Values estimated by a neural network for materials that may not exist (not first-principles results)

AuSb4(0 1 0) surface (space group P21/c) by an ML model of the study of adsorption in HSE06+D4 (starting from r²SCAN's structures) → E_ads(N) from HSE06+D4 1.6 eV
lithium monoarsenide (LiAs) (space group P3221), (10-11) surface by an ML model of the study of adsorption in HSE06 (starting from r²SCAN's structures) → E_ads(C) from HSE06 4.2 eV
NiMnAl2O6 (space group R3), (01-15) surface by ML-RPBE → DFT-RPBE adsorption energy E_ads of H -1.5 eV
Ti4VSc3 (space group I4/mmm), (100) surface by ML-RPBE → DFT-RPBE adsorption energy E_ads of H -0.9 eV
Th3Ta3Ga2B3Ir6 (space group P21/c), (10-1) surface by ML-DFT-r2SCAN → ΔE_F* (r2SCAN) -2.5 eV
Pt2TiMg(1 1 1) surface (space group Fm-3m) by ML-RPBE → DFT-RPBE adsorption energy E_ads of N -0.5 eV
SrCrNiAs2 (space group I-4m2), (100) surface by ML-DFT-r2SCAN → ΔE_H* (r2SCAN) -0.3 eV
Ti2Fe18Sn8Ru (space group P21), (10-1) surface by ML-BEEF-vdW, on RPBE's structures → energy of adsorption Ead of hydrogen at the BEEF-vdW level -0.6 eV
Al5Rh4Ti(1 0 1) surface (space group P4/mmm) by ML-RPBE → DFT-RPBE adsorption energy E_ads of H -0.6 eV
RhW(1 1 1) surface (space group Pmma) by ML-DFT-r2SCAN → ΔE_ads(NH3) at the r²SCAN level -1.1 eV
GaNaP(10-12) surface (space group P-3m1) by ML-RPBE → DFT-RPBE adsorption energy E_ads of C 4.0 eV
fcc arsenic(1 1 1) surface by ML-DFT-r2SCAN → ΔE_S* (r2SCAN) 0.0 eV
ZnPd2Ca8(2 0 -1) surface (space group Cm) by an ML model of the study of adsorption in HSE06+D4 (starting from r²SCAN's structures) → E_ads(H) from HSE06+D4 -0.8 eV
RuMnZr2(1 1 1) surface (space group Fm-3m) by ML-DFT-r2SCAN → ΔE_N* (r2SCAN) -2.4 eV
W9Ni7P6 (space group P-1), (001) surface by ML-RPBE → DFT-RPBE adsorption energy E_ads of H -0.6 eV
In3Pd12Y(1 1 2) surface (space group P4/mmm) by ML-RPBE → DFT-RPBE adsorption energy E_ads of O 0.7 eV
Ca2HgTe3Pd4Pb4(11-26) surface (space group R3m) by ML-RPBE → DFT-RPBE adsorption energy E_ads of H 0.1 eV
AlNiAc(0 1 0) surface (space group Cm) by ML-RPBE → DFT-RPBE adsorption energy E_ads of H -0.6 eV
NdNiScO(1 0 2) surface (space group P4/nmm) by ML-RPBE → DFT-RPBE adsorption energy E_ads of H -0.7 eV
Zn5AuRh4(1 1 0) surface (space group P4/mmm) by ML-DFT-r2SCAN → ΔE_O* (r2SCAN) 0.6 eV
Sn3Sc(1 1 0) surface (space group Pm-3m) by an ML model of the study of adsorption in HSE06 (starting from r²SCAN's structures) → E_ads(H) from HSE06 0.1 eV
In6NiCa(1 1 0) surface (space group P4/mmm) by ML-RPBE → DFT-RPBE adsorption energy E_ads of H -0.1 eV
TiSi (space group P6/mmm), (11-22) surface by ML-RPBE → ΔE_ads(OH) at the RPBE level -1.2 eV
manganese(III) metaphosphate (MnP3O9) (space group P212121), (1 2 0) surface by an ML model of the study of adsorption in HSE06+D4 (starting from r²SCAN's structures) → OH adsorption energy (HSE06+D4) 1.0 eV